amorphous hafnium scandium lanthanum oxide (Hf₀.₆₇Sc₀.₂₁La₀.₁₂O₁.₈₃₅)
functional: ML-r2SCAN+rVV10
remark: a learned potential made the glass
density (d): 8.03 g cm⁻³

amorphous Zn10S90
functional: ML-r2SCAN+rVV10
remark: a learned potential made the glass
density (d): 2.24 g cm⁻³

a-Te-Bi-Ti (24 at.% Bi and 5 at.% Ti, balance Te)
functional: ML-r2SCAN+rVV10
remark: a learned potential made the glass
density (d): 6.14 g cm⁻³

Co-B-Fe metallic glass (25 at.% B and 18 at.% Fe, balance Co)
functional: ML-DFT-r2SCAN
remark: a learned potential made the glass
density (d): 8.00 g cm⁻³

amorphous Sb37Ga13As13Se37
functional: ML-r2SCAN+rVV10
remark: a learned potential made the glass
density (d): 5.37 g cm⁻³

amorphous Hf76Ta11Ge7Si6 oxide
functional: ML-r2SCAN+rVV10
remark: a learned potential made the glass
density (d): 8.52 g cm⁻³

amorphous silicon aluminum calcium tantalum oxide (Si₀.₅₅Al₀.₁₅Ca₀.₁₅Ta₀.₁₅O₁.₈₅)
functional: ML-r2SCAN+rVV10
remark: a learned potential made the glass
density (d): 3.40 g cm⁻³

amorphous Y85B10Ta5
functional: ML-DFT-r2SCAN
remark: a learned potential made the glass
density (d): 4.83 g cm⁻³

amorphous titanium zinc silicon oxide (Ti₀.₆₂Zn₀.₃Si₀.₀₈O₁.₇)
functional: ML-r2SCAN+rVV10
remark: a learned potential made the glass
density (d): 4.19 g cm⁻³

amorphous niobium titanium tantalum oxide (Nb₀.₄₈Ti₀.₃Ta₀.₂₂O₂.₃₅)
functional: ML-r2SCAN+rVV10
remark: a learned potential made the glass
density (d): 4.97 g cm⁻³

amorphous Si92Nb8 oxide
functional: ML-r2SCAN+rVV10
remark: a learned potential made the glass
density (d): 2.37 g cm⁻³

a-Al-Ga-O (cation ratio Al:Ga = 73:27)
functional: ML-r2SCAN+rVV10
remark: a learned potential made the glass
density (d): 3.75 g cm⁻³

amorphous As78Ti22 oxynitride with 31% N
functional: ML-r2SCAN+rVV10
remark: a learned potential made the glass
density (d): 4.36 g cm⁻³

a-SiYAlMgON (26.3 at.% Si, 7.9 at.% Y, 1.9 at.% Al, 1.5 at.% Mg, 50 at.% O and 12.5 at.% N)
functional: ML-r2SCAN+rVV10
remark: a learned potential made the glass
density (d): 3.23 g cm⁻³

a-SiHfON (26.6 at.% Si, 10.4 at.% Hf, 40.9 at.% O and 22 at.% N)
functional: ML-r2SCAN+rVV10
remark: a learned potential made the glass
density (d): 4.62 g cm⁻³

a-Ge-S-Se-Sb (29 at.% S, 16 at.% Se and 10 at.% Sb, balance Ge)
functional: ML-r2SCAN+rVV10
remark: a learned potential made the glass
density (d): 4.34 g cm⁻³